Estimates from a network trained on simulations for real and hypothetical materials (not simulated directly):

ML-DFT (PBEsol) predicts that MgTaCoH2 [C2] has a phonon-limited resistivity at 300 K of 49 μΩ cm.
ML-DFT (PBEsol) gives Ag₃CaZn [R3, no. 146] a phonon-limited resistivity at 300 K of 15.7 μΩ cm.
ML-r2SCAN meta-GGA gives CN₃Sn₄Zr₈ [P3̄m1, no. 164] a phonon-limited resistivity at 300 K of 21.8 μΩ cm.
ML-DFT (PBEsol) predicts that Y5Mg6Sn2PtAu3 [Pn-3m] has a phonon-limited resistivity at 300 K of 48 μΩ cm.
ML-DFT (PBEsol) gives GaTc₂V [P4̄2m, no. 111] a phonon-limited resistivity at 300 K of 22.9 μΩ cm.
ML-r2SCAN meta-GGA predicts that MgRh [Pm3̄m, no. 221] has a phonon-limited resistivity at 300 K of 4.25 μΩ cm.
ML-r2SCAN meta-GGA predicts that PtSe2 [Pa-3] has a phonon-limited resistivity at 300 K of 47 μΩ cm.
ML-PBEsol with spin–orbit coupling gives AgPt [Pm3̄m, no. 221] a phonon-limited resistivity at 300 K of 4.8 μΩ cm.
ML-r2SCAN meta-GGA predicts that ThTi11Ni2Ge3C [P-6m2] has a phonon-limited resistivity at 300 K of 97 μΩ cm.
ML-DFT (PBEsol) predicts that B₂CGdRh₂ [I4/mmm, no. 139] has a phonon-limited resistivity at 300 K of 17.4 μΩ cm.
ML-PBEsol with spin–orbit coupling predicts that Mg₃NbSbTe₃ [I4/mmm, no. 139] has a phonon-limited resistivity at 300 K of 48 μΩ cm.
ML-r2SCAN meta-GGA predicts that C₂Cr₆GaSi [Cmcm, no. 63] has a phonon-limited resistivity at 300 K of 86 μΩ cm.